Read every value below as a machine-learned estimate of what the stated method would give, not as a calculation or measurement. Some random noise has been added.

For the segregation energy (energy change on moving the dopant from inside the semiconductor to its most stable interface site) of the C_Si substitutional defect at an interface site in the TaGe2 (CrSi2 type)/Si(001) stack (remark: an idealized interface), estimated r2SCAN yields -0.4 eV.
Note that the estimated r2SCAN segregation energy (dopant energy at the best interface site minus that inside the semiconductor) for an interface between ScGe (CrB type) and Si(110) containing the F_i defect (remark: an idealized interface) is -2.5 eV.
Applied to the Co_i defect where Zn meets Si(001) (remark: an idealized interface), estimated r2SCAN gives the segregation energy per atom (most stable interface position minus a position inside the semiconductor) as -1.80 eV.
Within estimated r2SCAN, the bulk-to-interface segregation energy for Pd5In3 (relaxed from COD 1539292) on Si(111) with the Zr_i defect at the interface (remark: an idealized interface) comes to -2.4 eV.
